Estimates for ideal, clean interfaces

TmMg(110)/RuO₂(110) interface; ML-r2SCAN+rVV10; work of separation 5.74 J/m²
I4/mmm TiAl3(001) on Fm-3m HoN(100); ML-r2SCAN+rVV10 (remark: this method failed a lab check: work of separation); work of separation 2.02 J/m²
TiSi₂(010) [Fddd]/YH₂(111) interface; ML-r2SCAN+rVV10; work of separation 1.83 J/m²
Al₃Sc(111) coating on Li₂SiO₃(100); ML-r2SCAN+rVV10 (remark: this method failed a lab check: a work of adhesion's change between two substrates); work of separation 0.67 J/m²
CoGe₂(110)/GaS(0001) interface; ML-r2SCAN+rVV10 (remark: this method failed a lab check: work of separation); work of separation 0.64 J/m²
Fm-3m ZrC(100) on Fm-3m Rb2TeCl6(100); ML-r2SCAN+rVV10 (remark: this method failed a lab check: work of separation); work of separation 0.29 J/m²
Ni(100)/Ti₂Se(100) interface; ML-r2SCAN+rVV10; work of separation 4.29 J/m²
ZrSi₂(021)/Cu(110) interface; ML-r2SCAN+rVV10; work of separation 2.95 J/m²
P63/mmc Ru(10-10) on F-43m CdSe(110); ML-r2SCAN+rVV10 (remark: this method failed a lab check: work of separation); work of separation 2.03 J/m²
Fd-3m TiW(110) [bcc (110)] on R-3m KErTe2(10-14); ML-r2SCAN+rVV10 (remark: this method failed a lab check: work of separation); work of separation 1.52 J/m²
RuAl(100)/ZrTe₃(001) interface; ML-r2SCAN+rVV10; work of separation 2.98 J/m²
AlInN₂(110) [wurtzite (10-10)]/WS₂(0001) interface; ML-r2SCAN+rVV10; work of separation 0.66 J/m²
Ti(0001) coating on brookite-type TiO₂(110); ML-r2SCAN+rVV10 (remark: this method failed a lab check: a work of adhesion's change between two substrates); work of separation 3.64 J/m²
Mo(110) coating on Mg-terminated MgB₂(0001); ML-r2SCAN+rVV10 (remark: this method has passed no lab check, and failed one on pairs that react); work of separation 3.13 J/m²
SrZn₂P₂(0001)/KErS₂(0001) interface; ML-r2SCAN+rVV10; work of separation 0.34 J/m²
Au(111) coating on Sr-terminated SrMoO₃(001); ML-r2SCAN+rVV10 (remark: this method has passed no lab check, and failed one on pairs that react); work of separation 1.45 J/m²
Nb₅Ge₃(110)/TaO₂(100) interface; ML-r2SCAN+rVV10; work of separation 2.2 J/m²
Hf(0001)/VB(111) interface; ML-r2SCAN+rVV10; work of separation 4.58 J/m²
TiSe(10-10)/TaRu(110) interface; ML-r2SCAN+rVV10; work of separation 2.58 J/m²
ZrGe₂(001)/TiAl₃(001) interface; ML-r2SCAN+rVV10; work of separation 2.96 J/m²
AgGaSe₂(110)/As₂S₃(010) interface; ML-r2SCAN+rVV10; work of separation 0.27 J/m²
Ga(010) on Y2Si2O7(111) (thortveitite structure); ML-r2SCAN+rVV10 (remark: this method failed a lab check: a work of adhesion's change between two substrates); work of separation 0.62 J/m²
Ru₅Si₃(100)/V(110) interface; ML-r2SCAN+rVV10; work of separation 5.64 J/m²
Ca₃BN₃(110)/CaMoO₄(001) interface; ML-r2SCAN+rVV10; work of separation 1.04 J/m²
Os(0001)/Cr₃C(001) interface; ML-r2SCAN+rVV10; work of separation 6.54 J/m²
Nb₃S₄(10-10)/AuSn(10-10) interface; ML-r2SCAN+rVV10; work of separation 1.39 J/m²
Pbca HfO2(010) on I222 Ag2BaSnSe4(001); ML-r2SCAN+rVV10; work of separation 1.22 J/m²
Sr₂Nb₅O₉(001)/CuSe₂(010) interface; ML-r2SCAN+rVV10; work of separation 1.33 J/m²
TiSi₂(010) [Cmcm]/InPO₄(011) interface; ML-r2SCAN+rVV10 (remark: this method failed a lab check: work of separation); work of separation 1.92 J/m²
PtAl(100)/ZrPtGe(001) interface; ML-r2SCAN+rVV10; work of separation 2.75 J/m²
Fd-3m ScNi2(100) on Pmmn RuB2(001); ML-r2SCAN+rVV10; work of separation 4.71 J/m²
Gd₂BiO₂(001)/TaNi₂(001) interface; ML-r2SCAN+rVV10; work of separation 2.7 J/m²